Machine-learning estimates, not calculations

{"compound": "B3 AlAs", "system": "substitutional niobium on the aluminum sublattice next to an aluminum vacancy", "method": "surrogate HSE06", "binding energy (Fermi level at mid-gap) [eV]": 1.54}
{"compound": "monoclinic HfO2", "space_group": "P21/c", "system": "nearest-neighbour pair of B at a site normally held by Hf and substitutional As on the Hf site", "method": "surrogate HSE06", "binding energy with pair and constituents neutral [eV]": 3.38}
{"compound": "hexagonal La2O3", "system": "Ta on La's site next to interstitial Cr", "method": "ML-HSE06", "energy gain upon Ta_La(+2) + Cr_i(+3) → Ta_La–Cr_i(+5) [eV]": -0.07}
{"compound": "diamond", "system": "As_C substitution next to a Sc_C substitution", "method": "ML-predicted HSE06", "binding energy (positive if they attract) (As_C(+1) + Sc_C(+1) → As_C–Sc_C(+2)) [eV]": 0.72}
{"compound": "wurtzite ZnO", "space_group": "P63mc", "system": "complex of N on the O site and Zr in place of one Zn atom", "method": "ML-predicted HSE06", "neutral binding energy [eV]": 2.61}
{"compound": "α-Al2O3", "system": "nearest-neighbour pair of As occupying one Al site and the K_i defect", "method": "ML-predicted HSE06", "energy released by the reaction As_Al(+2) + K_i(+1) → As_Al–K_i(+3) [eV]": -0.66}
{"compound": "beta-Si3N4", "system": "As_Si-Ta_Si complex", "method": "estimated HSE06", "pair binding energy (As_Si(+1) + Ta_Si(+1) → As_Si–Ta_Si(+2)) [eV]": -0.47}
{"compound": "crystalline InGaZnO4, with Ga and Zn ordered in rows", "system": "Mg replacing a Zn atom paired with a Ti atom occupying a Zn site", "method": "surrogate HSE06", "binding energy (positive if they attract) (between neutral defects) [eV]": 0.05}